Estimated by a model fitted to DFT

Calculations on tetragonal barium titanate (100) covered by cubic iron (110) with ML-estimated r2SCAN+rVV10 (remark: this method failed a lab check: work of separation) yield a work per unit area to separate the interface into two free surfaces of 2.13 J m⁻².